Machine-learning estimates, not calculations

ML-r2SCAN+rVV10 gives the Pd(111) [Fm-3m]/V(111) [Im-3m] interface a work of separation of 5.15 J/m².
ML-r2SCAN+rVV10 gives the Zr5Ge3(0001) [P6_3/mcm]/Pt2Si3(0001) [P6_3/mmc] interface a work of separation of 3.19 J/m².
ML-r2SCAN+rVV10 gives the Au(111) [Fm-3m]/YNi2(100) [Fd-3m] interface a work of separation of 3.06 J/m².
ML-r2SCAN+rVV10 predicts that Pb(111) bonded to CuAl2-type Mo2B(101) (remark: this method has passed no lab check, and failed one on pairs that react) has a work of separation of 2.31 J/m².
ML-r2SCAN+rVV10 gives the BaMg2Bi2(10-11) [P-3m1]/AlGaAs2(112) [P-4m2] [zincblende (110)] interface a work of separation of 0.59 J/m².
ML-r2SCAN+rVV10 predicts that the CaSO4(001) [Cmcm]/CsS(011) [Immm] interface has a work of separation of 0.26 J/m².
ML-r2SCAN+rVV10 gives the ThRh3(111) [Pm-3m]/HfH2(101) [I4/mmm] interface a work of separation of 3.1 J/m².
ML-r2SCAN+rVV10 predicts that the WB(112) [I4_1/amd]/Zr(10-11) [P6_3/mmc] interface has a work of separation of 4.62 J/m².
ML-r2SCAN+rVV10 gives the TaSi2(10-11) [P6_422]/HfW2(111) [Fd-3m] interface a work of separation of 4.8 J/m².
ML-r2SCAN+rVV10 predicts that P4/nmm LaCuOSe(101) on Pm-3m SrTiO3(100) has a work of separation of 1.51 J/m².
ML-r2SCAN+rVV10 predicts that the CaNb2O6(100) [Pbcn]/LaTaO4(001) [P2_1/c] interface has a work of separation of 1.61 J/m².
ML-r2SCAN+rVV10 gives the LaPt2(110) [Fd-3m]/InSb(110) [F-43m] interface (remark: this method failed a lab check: work of separation) a work of separation of 1.78 J/m².
ML-r2SCAN+rVV10 gives the Ru2B3(10-10) [P6_3/mmc]/YNiSb(110) [F-43m] interface (remark: this method failed a lab check: work of separation) a work of separation of 2.8 J/m².
ML-r2SCAN+rVV10 predicts that the Ni2Si(001) [Pnma]/MoP(10-11) [P-6m2] interface has a work of separation of 3.56 J/m².
ML-r2SCAN+rVV10 predicts that the MnPt(101) [P4/mmm]/Bi(01-12) [R-3m] interface has a work of separation of 1.71 J/m².
ML-r2SCAN+rVV10 gives the YbPd(110) [Pm-3m]/Co2MnSi(110) [Fm-3m] interface a work of separation of 2.73 J/m².
ML-r2SCAN+rVV10 predicts that the RbLuO2(10-14) [R-3m]/Ca2PI(10-14) [R-3m] interface has a work of separation of 0.56 J/m².
ML-r2SCAN+rVV10 gives the NdSe(100) [Fm-3m]/Si(110) [Fd-3m] interface (remark: this method failed a lab check: work of separation) a work of separation of 1.71 J/m².
ML-r2SCAN+rVV10 predicts that Pm-3m ScAl3(110) on Fm-3m Co2FeAl(100) has a work of separation of 4.35 J/m².
ML-r2SCAN+rVV10 predicts that Im-3m Mo(111) on Pa-3 PdSb2(111) has a work of separation of 3.94 J/m².
ML-r2SCAN+rVV10 gives the YScO3(110) [Pnma]/CaSnO3(0001) [R-3] interface a work of separation of 1.68 J/m².
ML-r2SCAN+rVV10 predicts that the Na(111) [Im-3m]/TaO2(100) [P4_2/mnm] interface has a work of separation of 1.05 J/m².
ML-r2SCAN+rVV10 predicts that Pm-3m FeCo(110) on Pm-3m CsPbF3(100) (remark: this method failed a lab check: work of separation) has a work of separation of 0.86 J/m².
ML-r2SCAN+rVV10 predicts that the CuS(0001) [P6_3/mmc]/NaRhO2(0001) [R-3m] interface (remark: this method failed a lab check: work of separation) has a work of separation of 1.12 J/m².
ML-r2SCAN+rVV10 gives the MnBi(10-10) [P6_3/mmc]/Rh(111) [Fm-3m] interface a work of separation of 2.88 J/m².
ML-r2SCAN+rVV10 predicts that the Hf(10-11) [P6_3/mmc]/V3B2(201) [P4/mbm] interface has a work of separation of 4.58 J/m².
ML-r2SCAN+rVV10 gives the Pd3B(001) [Pnma]/LaAlO3(11-20) [R-3c] interface (remark: this method failed a lab check: work of separation) a work of separation of 1.86 J/m².
ML-r2SCAN+rVV10 gives the NbN(100) [Fm-3m]/Hf3Te2(001) [I4/mmm] interface a work of separation of 0.83 J/m².
ML-r2SCAN+rVV10 gives Pd(001) bonded to zabuyelite-type Li2CO3(001) (remark: this method failed a lab check: a work of adhesion's change between two substrates) a work of separation of 0.55 J/m².
ML-r2SCAN+rVV10 gives the FePt(001) [P4/mmm]/Pr2O2Te(101) [I4/mmm] interface (remark: this method failed a lab check: work of separation) a work of separation of 1.59 J/m².
ML-r2SCAN+rVV10 gives the YRh2(111) [Fd-3m]/MgV2O6(001) [C2/m] interface (remark: this method failed a lab check: work of separation) a work of separation of 3.06 J/m².
ML-r2SCAN+rVV10 gives the PrCd(100) [Pm-3m]/CuMnAs(100) [P4/nmm] interface a work of separation of 2.24 J/m².